# Predictions of a model fitted to DFT for materials that may not exist (not calculations)

Ta2Au2Al2C (P-3m1); ML-r2SCAN; predicted band-gap energy 0.0 eV
Y5GeTe5 (C2/m), neutral Te vacancy, Te-rich; ML-r²SCAN+rVV10; defect formation enthalpy ΔHf 4.2 eV
Mg11Hg4SrTe16 (P-4m2); ML-HSEsol; predicted band-gap energy 1.8 eV
RhTe on CdSe(10-10); ML-r²SCAN with HSE06 band edges (remark: this method failed a lab check); ΦBn 0.3 eV
Cd4TeSe3 (R3m), Ag substituting for Cd, in the growth that favours it most; ML-r²SCAN+rVV10 with HSE06 band edges (remark: further charges may be stable); ΔHf (EF = E_VBM + Eg/2) 0.4 eV
glassy Ge53Sb23Se24 (at.%); ML-r²SCAN with HSE06's shift (remark: a learned potential made the glass; this method failed a lab check); predicted Tauc gap 0.3 eV
Cu2MgSnS4 (I-4); ML-HSE06 with spin-orbit coupling where it matters, over all directions; CBM effective mass 0.22 m0
tetragonal CuGaS2 (110) with a ferroelectric orthorhombic HfO2 (110) overlayer; ML-r²SCAN+rVV10 with HSE06 band edges; valence band offset Ev(HfO2) − Ev(CuGaS2) -3.0 eV